# A fitted model's guesses

* AgZnNiF6 (C2/c): ML-r2SCAN+U mean electron effective mass 3.0 m_e
* SiO$_{2}$(0001) (quartz structure) covered by Pt(001): ML-r2SCAN+rVV10 with HSE06 band edges electron barrier 3.36 eV
* PbTiO3/LaAl0.25Lu0.75O3 on SrSnO3(001): an ML model of a dielectric-dependent hybrid with spin–orbit coupling (remark: this method failed a lab check) hole barrier from the first layer into the second 0.65 eV
* Fddd TiSi2(010) on Ia-3 Lu2O3(100): ML-r2SCAN+rVV10 (remark: this method failed a lab check) work of separation 1.61 J/m²
* BaNbO$_{6}$Sb (P-31c, No. 163), C substituting for Sb: ML-r2SCAN with HSE06 band edges (remark: further charges may be stable) transition level above valence band (0/-1) 1.80 eV
* B$_{2}$Mo$_{2}$Ta$_{5}$V$_{2}$ (Cmmm, No. 65), (170) slab: ML-DFT (r2SCAN) work function 4.51 eV
* YSi(010) (CrB structure) covered by Nb(110): ML-r2SCAN+rVV10 (remark: this method failed a lab check) work of separation 2.59 J/m²
* Co alloyed with La (T = 600 K): ML-DFT (r2SCAN) free energy of segregation to grain boundaries -1.98 eV
* CoPdTi$_{2}$ (P4/mmm, No. 123), (102) slab: ML-DFT (r2SCAN) work function 4.13 eV
* MoGa (P4/nmm): ML-DFT (r2SCAN) formation energy -0.07 eV/atom
* In0.25Ga0.75As0.5P0.5/Al0.625Ga0.375P0.75Sb0.25 on GaAs(001): ML-HSE06 with spin–orbit coupling (remark: this method failed a lab check) electron barrier from the first layer into the second 0.01 eV
* Fe$_{2}$Se$_{8}$SiZn$_{3}$ (P-4, No. 81), (001) slab: ML-DFT (r2SCAN) surface energy 0.47 J/m2
* Au$_{5}$Cd$_{8}$ (I-43m, No. 217): ML-DFT (r2SCAN) formation energy -0.18 eV/atom
* Pt$_{3}$Ge(101) on a MgGeP$_{2}$(110) substrate: ML-r2SCAN+rVV10 with HSE06 band edges (remark: this method failed a lab check) electron barrier 0.98 eV
* CaPtSr$_{2}$ (Cmcm, No. 63): ML-r2SCAN+rVV10 bulk modulus 25.0 GPa
* melt-quenched amorphous BSiAlO$_{x}$ (B:Si:Al = 35:34:31): ML-r2SCAN with HSE06's shift (remark: a learned potential made the glass; this method failed a lab check) estimated Tauc gap 7.00 eV
* amorphous Y49Ti28Hf23 oxide: ML-r2SCAN with HSE06's shift (remark: a learned potential made the glass; this method failed a lab check) estimated Tauc gap 4.49 eV
* Ag$_{2}$Cl$_{8}$SrZn (P-1, No. 2): ML-hybrid DFT (HSE06) electronic permittivity 4.10
* HfNa$_{2}$Te$_{3}$ (C2/c, No. 15), (111) slab: ML-r2SCAN+rVV10 ionization energy 4.86 eV
* In0.75Ga0.25P/GaAs0.125P0.875 on GaP(001): ML-HSE06 with spin–orbit coupling (remark: this method failed a lab check) hole barrier from the first layer into the second 0.21 eV
* KTaO$_{3}$–BaHf$_{x}$Ge$_{1-x}$O$_{3}$ (x = 0.25) heterointerface grown on K$_{0.5}$Ag$_{0.5}$NbO$_{3}$(001): an ML model of a dielectric-dependent hybrid with spin–orbit coupling (remark: this method failed a lab check) hole barrier from the first layer into the second -0.22 eV
* SbV2S3 (Cmcm): ML-r2SCAN+rVV10 formation energy -0.88 eV/atom
* Ba$_{3}$LaSe$_{4}$ (P2/c, No. 13), (111) slab: ML-r2SCAN+rVV10 work function 1.97 eV
* I$_{16}$LiRh$_{4}$V$_{3}$ (P2$_{1}$, No. 4): ML-r2SCAN+rVV10 hole mass 6.1 m_e